compound  functional  remark  work of separation [J/m^2]
TiO(001) (C2/m) deposited on GaN(110) (F-43m)  ML-r²SCAN+rVV10  this method failed a lab check  2.5
ScAl3(100) (Pm-3m) deposited on Si3Ge(110) (P-4m2) [diamond structure (100)]  ML-r²SCAN+rVV10  this method failed a lab check  2.2